Rough figures, taken from calculations and perturbed at random.

The approximate r2SCAN meta-GGA functional places the highest saddle-point energy for solute jumps for Se migration by the vacancy mechanism in ZnTe (F-43m, zinc-blende, on Te's site, paired with a vacancy of Te, charge 0) at 1.82 eV.
At the approximate dielectric-dependent hybrid + spin-orbit coupling level, the VBO (LaAlO3 − LaAl0.5Ga0.5O3) for the junction between LaAlO3 and LaAl0.5Ga0.5O3, (001) orientation, at the in-plane lattice constant of LaAl0.5Ga0.5O3 is about 0.2 eV.
Property: formation energy of a vacancy; system: vacancy-assisted diffusion of substitutional Co on Ti sites in hcp Ti (remark: The search reached its limit of time before it had tried every likely hop, so a lower path is likelier than usual); approximate r2SCAN meta-GGA value: about 2.78 eV.
Using approximate HSE06 hybrid DFT, we find that the metastable (2−/−) thermodynamic transition level below the conduction band edge for F at the O position neighboring Y at the Hf position in ordered Hf0.5Zr0.5O2 (Pc, ordered alloy structure) is 0.40 eV.
For the E_bind (> 0 is attractive) for neutral defects of Te at the As position neighboring the H interstitial in zincblende GaAs (F-43m), approximate HSE06 hybrid DFT yields 1.67 eV.
If approximate HSE06 hybrid DFT is used for the Cu interstitial at the interface between Ge and the Si(111) substrate (1.95×10¹⁴ cm⁻²) (remark: another sort of site lies lower), the resulting interface segregation energy E_seg with respect to bulk Si is about 0.0 eV.
For Li at the Zn position neighboring an O-site vacancy in ZnGaInO4 (P2/m, ordered alloy structure), the E_bind (> 0 is attractive) for neutral defects at the approximate HSE06 hybrid DFT level of theory is 1.87 eV.
Entry for In on Hf's site next to interstitial Li in monoclinic HfO2 (P21/c): approximate HSE06 hybrid DFT E_bind (> 0 is attractive) for neutral defects = 5.5 eV.
For a system consisting of an O-site vacancy neighboring an O-site vacancy in hexagonal GeO2, the approximate HSE06 hybrid DFT metastable (0/+) thermodynamic transition level below the conduction band edge is 3.24 eV.
The table lists the approximate r²SCAN with HSE06 band edges p-type Schottky barrier height for the a-Al2O3–Pt3Ir interface (remark: a learned potential made the glass; doubtful) as 2.76 eV.
Approximate HSE06 hybrid DFT puts the 3D migration energy barrier E_m for Hf_i diffusion in rhombohedral AlLaO3 (q=+2, unpaired electrons: 2) (remark: In HSE06 the form with 0 unpaired electrons is 0.05 eV lower, and its own barrier is 2.66 eV) at about 2.12 eV.
For the hexagonal Ru (0001)/monoclinic NiWO4 (120) interface (remark: this method failed a lab check: work of separation), approximate r²SCAN+rVV10 gives the work of separation as about 1.38 J/m².
What does approximate r2SCAN meta-GGA give for the activation barrier for 3D migration (upper bound) of B_i diffusion in rhombohedral YOF (q=+3) (remark: In r2SCAN a form with the displaced host atom further from the guest, or the host further rearranged, lies up to 0.2 eV below the lowest compact form; In r2SCAN the search met a form with two or more host atoms on other elements' sites, 1.2 eV under the path's top)? about 3.72 eV.
We report the approximate r2SCAN meta-GGA (+/2+) thermodynamic transition level above the valence band edge for N at the C position neighboring S at the C position in 4H-SiC (P63mc) as 1.52 eV.
According to approximate r2SCAN meta-GGA, the (0/+) thermodynamic transition level above the valence band edge for N at the O position neighboring Ta at the Sn position in rutile SnO2 (P42/mnm) equals about 0.80 eV.
System: FeIr on amorphous HfO2 (remark: a learned potential made the glass); functional: approximate r2SCAN meta-GGA; work of separation with slabs frozen at the interface geometry: about 2.0 J/m².
